Estimated by a model fitted to DFT

monoclinic HfO2 in P21/c, B substituting for Hf paired with an extra, interstitial O atom
functional: ML-predicted HSE06
remark: shallow levels aren't counted
0/-1 transition level relative to the CBM (downward): 4.03 eV